formula  method  remark  result
amorphous lanthanum germanium oxynitride (La₀.₅₈Ge₀.₄₂O₀.₉₀₉N₀.₅₃₄)  ML-DFT-r2SCAN  a learned potential made the glass  predicted gap with tail states 2.80 eV
amorphous Ta43Mg29Sb24Sc4 oxynitride with 40% N  ML-DFT-r2SCAN  a learned potential made the glass  predicted gap with tail states 2.48 eV
amorphous gallium aluminum oxynitride (Ga₀.₉₅Al₀.₀₅O₀.₈₉₆N₀.₄₀₃)  ML-DFT-r2SCAN  a learned potential made the glass  predicted gap with tail states 2.40 eV
amorphous Ta₀.₅₁Si₀.₄₉O₂.₂₅  ML-DFT-r2SCAN  a learned potential made the glass  predicted gap with tail states 3.96 eV
amorphous Ta54Si29Mg17 oxynitride with 33% N  ML-DFT-r2SCAN  a learned potential made the glass  predicted gap with tail states 2.56 eV
amorphous Si63Mg29Ta8 oxide  ML-DFT-r2SCAN  a learned potential made the glass  predicted gap with tail states 4.15 eV
amorphous Se₀.₇₈As₀.₂₂  ML-r²SCAN+D3  a learned potential made the glass  predicted gap without tail states 1.60 eV
amorphous Si₀.₆₆W₀.₂₆Ta₀.₀₈O₂.₃  ML-DFT-r2SCAN  a learned potential made the glass  predicted gap with tail states 3.54 eV
amorphous Si50Sc28Al17Y5 oxide  ML-DFT-r2SCAN  a learned potential made the glass  predicted gap with tail states 4.35 eV
amorphous Te₀.₇₄Ge₀.₁₈Al₀.₀₈  ML-r²SCAN+D3  a learned potential made the glass  predicted gap without tail states 0.96 eV
amorphous Te₀.₇₇As₀.₂₃  ML-r²SCAN+D3  a learned potential made the glass  predicted gap without tail states 0.89 eV
amorphous S₀.₃₁As₀.₂₆Ge₀.₂₄Sb₀.₁₂Se₀.₀₇  ML-r²SCAN+D3  a learned potential made the glass  predicted gap without tail states 1.43 eV
amorphous Si47Sc39Ta14 oxide  ML-DFT-r2SCAN  a learned potential made the glass  predicted gap with tail states 4.11 eV
amorphous As30Ge3Te52S15  ML-r²SCAN+D3  a learned potential made the glass  predicted gap without tail states 1.11 eV
amorphous Si₀.₄₄Te₀.₃₆As₀.₂  ML-r²SCAN+D3  a learned potential made the glass  predicted gap without tail states 1.32 eV
amorphous Si64Sc20Mg16 oxynitride with 34% N  ML-DFT-r2SCAN  a learned potential made the glass  predicted gap with tail states 3.18 eV